Rough figures, taken from calculations and perturbed at random.

At the approximate HSE level, the pairing energy (positive means attraction) for neutral pair from neutral constituents for Na on Cd's site next to a vacancy of Te in zinc-blende CdTe (F-43m) is about 2.38 eV.
For reference, the approximate HSE pairing energy (positive means attraction) for Fermi level in the middle of the gap for a vanadium-on-silicon substitution neighboring a sulfur-on-carbon substitution in 4H-carborundum is 1.3 eV.
In the approximate r2SCAN with HSE06 band edges description of the Pd₅In₃/AlGaN₂(0001) interface (remark: this method failed its lab check), the n-type Schottky barrier is 1.73 eV.
Method: approximate r²SCAN; property: minimum computed energy of the pair at 4.37 Å relative to the pair at its shortest separation (total charge -2); structure: the N_O–La_Zr complex in tetragonal zirconium(IV) silicate (#141); value: about -0.6 eV.
In this work, the Q_d for vanadium migration by the vacancy mechanism in Ir (Fm-3m, fcc, on Ir's site, paired with a vacancy of Ir) at the approximate r²SCAN level is about 4.6 eV.
When migration of the Mg_Be–V_Be pair in wurtzite beryllium monoxide (#186, charge state -2) is treated with approximate HSE, the migration barrier in the (0 0 1) plane is 1.7 eV.
Entry for O on N's site next to a vacancy of N in wurtzite AlN (P63mc): approximate PBE0 pairing energy (positive means attraction) for (O_N–V_N)• formed from O_N• + V_N× = 0.08 eV.
Approximate r²SCAN | Be in place of Ge or Si at the interface of Ge on Si(110) (0.8×10¹⁴ per cm²) | segregation energy relative to bulk silicon | about -1.2 eV
For monolayer HfSe₂/W(110), the approximate r2SCAN+rVV10 ideal work of separation (unrelaxed) is 1.03 J m⁻².
[approximate r²SCAN] The work of separation W_sep without relaxation for the a-HfO₂–Hf₃Al interface (remark: a learned potential made the glass) is 3.25 J m⁻².
We consider interstitial zinc diffusion in rutile tin(IV) oxide (#136, charge state +2) (remark: The lowest form's or the saddle's largest moves, in the smaller cell and then in HSE06, add up to over 0.8 Å, so HSE06's value is less sure), for which the approximate r²SCAN ΔE_m ([0 0 1] direction) is 0.41 eV.
With exchange and correlation described by approximate HSE06 (VASP, unrelaxed, k points: 2), the ΔE_seg (bulk reference) for substitutional As on Si site 11 (6 Ti and 2 Si neighbors) in the film of the amorphous Ti₀.₆₂Si₀.₃₈/Si contact (sample 2) is about -0.68 eV.
For a Σ19(116) grain boundary in W with B in hole 2, the GB segregation energy E_seg per defect at the approximate r2SCAN (Ansatz, on a learned potential's structure, mesh ang: 32) level of theory is -3.9 eV.
Within approximate r²SCAN, the ΔE_seg (In₀.₂₅Ga₀.₇₅As bulk → interface) for interfacial Cd occupying Ga or In lattice sites in the In₀.₂₅Ga₀.₇₅As/GaAs(001) heterostructure (0.78×10¹⁴ cm⁻²) comes to about 0.1 eV.
The table lists the approximate HSE metastable (+3/+2) defect level above the top of the valence band for the Si_Al–N_O complex in rhombohedral lanthanum aluminium oxide as 1.2 eV.
Our approximate r2SCAN+rVV10 with HSE06 band edges estimate of the conduction band offset E_c(film) − E_c(substrate) for cubic GaN(110) on top of orthorhombic RuSb₂(110) is about 1.06 eV.
For Zn in place of Ga or In at the interface of In0.25Ga0.75N on GaN(0001) (2.85×10¹⁴ per cm²), the change in band lineup (In₀.₂₅Ga₀.₇₅N minus GaN) expected from approximate r²SCAN is about 0.05 eV.
